{"formula": "Cu3TeS3Br", "sg": "R3m", "xc": "ML-HSE06", "reflectance below the gap": 0.210}
{"formula": "La₂Sc₄Ga₉Ir₃", "sg": "Imm2, no. 44", "xc": "ML-r²SCAN", "sunlight absorbed by an opaque piece [%]": 45.5}